ZrVO4 (Pmn21) was studied in ML-r²SCAN+U shifted to the HSE06 gap, where its double refraction for 589 nm light equals 0.173.
the Mg-Ag-Au compound MgAg3Au2 (R32, No. 155) was studied in ML-r²SCAN, where its daylight transmittance of a 10 nm film equals 45.4 %.